Rough figures, taken from calculations and perturbed at random.

The table lists the approximate r²SCAN segregation energy (from the interior of In0.5Ga0.5P) for Mg in place of Ga or In at the interface of In0.5Ga0.5P on GaAs(001) (0.78×10¹⁴ per cm²) as about -0.1 eV.
As for the fluorine interstitial at the interface between In₀.₂₅Ga₀.₇₅N and the GaN(0001) substrate (sheet concentration of 2.85×10¹⁴ atoms/cm²), the segregation energy (from the interior of In0.25Ga0.75N) with approximate r²SCAN comes out at 0.04 eV.
Evaluating the segregation energy (from the interior of Si) for a substitutional In impurity (Ge or Si site) at the Si₀.₅Ge₀.₅-on-Si(110) interface (sheet concentration of 1.19×10¹⁴ atoms/cm²) (remark: the alloy is an ordered stand-in) with approximate r²SCAN gives -0.24 eV.
Checked the approximate r²SCAN segregation energy (from the interior of Ge) for bismuth substituted for germanium or silicon at the interface of Ge grown on Si(110) (sheet concentration of 0.8×10¹⁴ atoms/cm²) and got 0.00 eV.
The segregation energy (from the interior of Si) for a substitutional As impurity (Ge or Si site) at the Si₀.₅Ge₀.₅-on-Si(110) interface (sheet concentration of 0.6×10¹⁴ atoms/cm²) (remark: the alloy is an ordered stand-in), according to approximate r²SCAN, is about -0.04 eV.
Note that the approximate HSE06 segregation energy (from the interior of Si0.25Ge0.75) for H in an interfacial interstitial site of the Ge-on-Si₀.₂₅Ge₀.₇₅(001) heterostructure (sheet concentration of 1.59×10¹⁴ atoms/cm²) (remark: the alloy is an ordered stand-in) is about 0.1 eV.
The segregation energy (from the interior of Si) that approximate r²SCAN assigns to a substitutional Mg impurity (Ge or Si site) at the Si₀.₅Ge₀.₅-on-Si(001) interface (sheet concentration of 1.69×10¹⁴ atoms/cm²) (remark: the alloy is an ordered stand-in) is about -0.53 eV.
The entry for an interfacial Si impurity occupying the Al, Ga or In site in the In₀.₅Al₀.₅As-on-In₀.₅Ga₀.₅As(001) heterostructure (sheet concentration of 1.44×10¹⁴ atoms/cm²) records the approximate HSE06 segregation energy (from the interior of In0.5Al0.5As) as about -0.25 eV.
Property: segregation energy (from the interior of Si0.5Ge0.5); system: an interstitial oxygen impurity at the film-substrate interface of Si₀.₅Ge₀.₅ on Si(001) (sheet concentration of 1.69×10¹⁴ atoms/cm²) (remark: the alloy is an ordered stand-in); approximate HSE06 value: 0.1 eV.
Result for a substitutional Be impurity (Ge or Si site) at the Si₀.₅Ge₀.₅-on-Si(110) interface (sheet concentration of 1.19×10¹⁴ atoms/cm²) (remark: the alloy is an ordered stand-in), approximate HSE06 level, segregation energy (from the interior of Si0.5Ge0.5): 0.09 eV.
The segregation energy (from the interior of Al0.5Ga0.5As) obtained with approximate HSE06 for Mg substituting for Al or Ga at the Al₀.₅Ga₀.₅As/GaAs(001) interface (sheet concentration of 1.56×10¹⁴ atoms/cm²) is 0.00 eV.
If you need the segregation energy (from the interior of Al0.25Ga0.75N) for Zn substituting for Al or Ga at the Al₀.₂₅Ga₀.₇₅N/GaN(0001) interface (sheet concentration of 2.85×10¹⁴ atoms/cm²), approximate HSE06 gives about 0.0 eV.
As for S substituting for As at the In₀.₅Al₀.₅As/In₀.₅Ga₀.₅As(001) heterointerface (sheet concentration of 1.44×10¹⁴ atoms/cm²), the segregation energy (from the interior of In0.5Al0.5As) with approximate HSE06 comes out at -0.04 eV.
The predicted segregation energy (from the interior of Si0.25Ge0.75) for N in place of Ge or Si at the interface of Ge on Si0.25Ge0.75(001) (1.59×10¹⁴ per cm²) (remark: another sort of site lies lower; the alloy is an ordered stand-in), using approximate r²SCAN, is about -0.03 eV.
